{"formula": "amorphous lanthanum hafnium scandium yttrium oxynitride (La0.3Hf0.27Sc0.25Y0.18O0.767N0.579)", "xc": "ML-DFT (r2SCAN)", "remark": "a learned potential made the glass", "ε_s": 24}
{"formula": "amorphous Zn0.7Y0.2W0.1O1.3", "xc": "ML-DFT (r2SCAN)", "remark": "a learned potential made the glass", "ε_s": 16}
{"formula": "amorphous W82Ge18 oxide", "xc": "ML-DFT (r2SCAN)", "remark": "a learned potential made the glass", "ε_s": 10}
{"formula": "amorphous Se0.71Y0.21As0.08", "xc": "ML-DFT (r2SCAN)", "remark": "a learned potential made the glass", "ε_s": 15}
{"formula": "amorphous Si0.64P0.21Sr0.15O1.96", "xc": "ML-DFT (r2SCAN)", "remark": "a learned potential made the glass", "ε_s": 5.3}
{"formula": "amorphous In16Zr39Se30S15", "xc": "ML-DFT (r2SCAN)", "remark": "a learned potential made the glass", "ε_s": 23}
{"formula": "amorphous Pb0.36Hf0.34In0.3O1.49", "xc": "ML-DFT (r2SCAN)", "remark": "a learned potential made the glass", "ε_s": 20}
{"formula": "amorphous AlScLaOx (Al:Sc:La = 79:12:9)", "xc": "ML-DFT (r2SCAN)", "remark": "a learned potential made the glass", "ε_s": 11}
{"formula": "amorphous As0.42Se0.42C0.16", "xc": "ML-DFT (r2SCAN)", "remark": "a learned potential made the glass", "ε_s": 11}
{"formula": "amorphous silicon lanthanum oxynitride (Si0.66La0.34O1.67N0.107)", "xc": "ML-DFT (r2SCAN)", "remark": "a learned potential made the glass", "ε_s": 11}
{"formula": "amorphous Li0.43Si0.3Al0.27O1.22", "xc": "ML-DFT (r2SCAN)", "remark": "a learned potential made the glass", "ε_s": 6.7}
{"formula": "amorphous Si49Ta29Zr22 oxynitride with 39% N", "xc": "ML-DFT (r2SCAN)", "remark": "a learned potential made the glass", "ε_s": 14}
{"formula": "amorphous Ti0.41Ta0.35Sr0.24O1.94", "xc": "ML-DFT (r2SCAN)", "remark": "a learned potential made the glass", "ε_s": 20}
{"formula": "amorphous Te0.45Se0.36As0.16Sn0.03", "xc": "ML-DFT (r2SCAN)", "remark": "a learned potential made the glass", "ε_s": 22}
{"formula": "amorphous Zr0.5Al0.38Ti0.12O1.81", "xc": "ML-DFT (r2SCAN)", "remark": "a learned potential made the glass", "ε_s": 18}
{"formula": "amorphous Li0.57La0.43O0.93", "xc": "ML-DFT (r2SCAN)", "remark": "a learned potential made the glass", "ε_s": 19}
{"formula": "amorphous Si62Ta38 oxynitride with 67% N", "xc": "ML-DFT (r2SCAN)", "remark": "a learned potential made the glass", "ε_s": 13}
{"formula": "amorphous Y0.61Al0.36Zr0.03O1.52", "xc": "ML-DFT (r2SCAN)", "remark": "a learned potential made the glass", "ε_s": 15}
{"formula": "amorphous Se0.35Ge0.32Te0.2As0.13", "xc": "ML-DFT (r2SCAN)", "remark": "a learned potential made the glass", "ε_s": 15}
{"formula": "amorphous Se0.56P0.38Te0.06", "xc": "ML-DFT (r2SCAN)", "remark": "a learned potential made the glass", "ε_s": 11}
{"formula": "amorphous Pb63Bi37 oxide", "xc": "ML-DFT (r2SCAN)", "remark": "a learned potential made the glass", "ε_s": 20}
{"formula": "amorphous Se0.46S0.45Si0.09", "xc": "ML-DFT (r2SCAN)", "remark": "a learned potential made the glass", "ε_s": 5.9}
{"formula": "amorphous Pb0.48Ti0.21La0.16W0.15O1.59", "xc": "ML-DFT (r2SCAN)", "remark": "a learned potential made the glass", "ε_s": 22}
{"formula": "amorphous La0.58Ta0.21Y0.14Si0.07O1.75", "xc": "ML-DFT (r2SCAN)", "remark": "a learned potential made the glass", "ε_s": 22}